Approximate values: calculated results with some random noise added.

In the case of gallium hopping between interstitial positions in α-quartz germanium dioxide (q=+3), the upper bound on the migration barrier (in all three dimensions) from approximate DFT-r2SCAN is 1.3 eV.
For W migration by the vacancy mechanism in TiO2 (I41/amd, anatase, on Ti's site, paired with a vacancy of Ti, charge -2), approximate DFT-r2SCAN gives the upper bound on the migration barrier (in all three dimensions) as 3.81 eV.
Evaluating the upper bound on the migration barrier (in all three dimensions) for hafnium-vacancy-assisted migration of hafnium-site strontium in monoclinic hafnium oxide (q=-6) (remark: The guest and the vacancy have formal charges of one sign, so they may repel, and be kept together only by the definition) with approximate DFT-r2SCAN gives 4.3 eV.
The value we adopt for the approximate DFT-r2SCAN upper bound on the migration barrier (in all three dimensions) of zinc hopping between interstitial positions in tetragonal tin monoxide (q=+2) is 1.1 eV.
Approximate DFT-r2SCAN puts the upper bound on the migration barrier (in all three dimensions) for copper hopping between interstitial positions in polar orthorhombic hafnium oxide (q=+2, unpaired electrons: 1) at about 3.0 eV.
For reference, the approximate DFT-r2SCAN upper bound on the migration barrier (in all three dimensions) for aluminum-vacancy-assisted migration of aluminum-site yttrium in wurtzite aluminum nitride (q=-3) is 2.8 eV.
In approximate DFT-r2SCAN, the upper bound on the migration barrier (in all three dimensions) associated with Fe migration by the interstitial mechanism in BeO (P63mc, wurtzite, charge 0, unpaired electrons: 2) is 0.67 eV.
System: Mo migration by the interstitial mechanism in AlN (P63mc, wurtzite, charge +2, unpaired electrons: 2); functional: approximate DFT-r2SCAN; upper bound on the migration barrier (in all three dimensions): about 2.4 eV.
Property: upper bound on the migration barrier (in all three dimensions); system: platinum hopping between interstitial positions in wurtzite zinc oxide (q=0); approximate DFT-r2SCAN value: 1.36 eV.
The upper bound on the migration barrier (in all three dimensions) that approximate DFT-r2SCAN assigns to aluminum-vacancy-assisted migration of aluminum-site tin in corundum alumina (q=-2) (remark: 1 of the search's elastic bands or relaxations gave no result, which could hide a lower path) is 2.41 eV.
The approximate DFT-r2SCAN data give the upper bound on the migration barrier (within the (1 0 0) plane) for zirconium-vacancy-assisted migration of zirconium-site scandium in monoclinic zirconia (q=-5) (remark: The guest and the vacancy have formal charges of one sign, so they may repel, and be kept together only by the definition) as about 2.79 eV.
[approximate DFT-r2SCAN] The upper bound on the migration barrier (in all three dimensions) for Li migration by the interstitial mechanism in HfO2 (P21/c, monoclinic, charge +1) is about 2.7 eV.
System: palladium hopping between interstitial positions in polar orthorhombic hafnium oxide (q=+2); functional: approximate DFT-r2SCAN; upper bound on the migration barrier (within the (0 1 0) plane): 1.9 eV.
[approximate DFT-r2SCAN] The upper bound on the migration barrier (within the (1 0 0) plane) for oxygen-vacancy-assisted migration of oxygen-site nitrogen in β-gallium oxide (q=+1) is 2.9 eV.
Modelling palladium hopping between interstitial positions in β-gallium oxide (q=0) with approximate DFT-r2SCAN, one finds that the upper bound on the migration barrier (in all three dimensions) is 3.0 eV.
For reference, the approximate DFT-r2SCAN upper bound on the migration barrier (in all three dimensions) for indium hopping between interstitial positions in rutile germanium dioxide (q=+3) (remark: In r2SCAN a form with the displaced host atom further from the guest, or the host further rearranged, lies up to 0.5 eV below the lowest compact form) is 1.38 eV.
As for platinum hopping between interstitial positions in α-quartz germanium dioxide (q=0), the upper bound on the migration barrier (in all three dimensions) with approximate DFT-r2SCAN comes out at 1.2 eV.
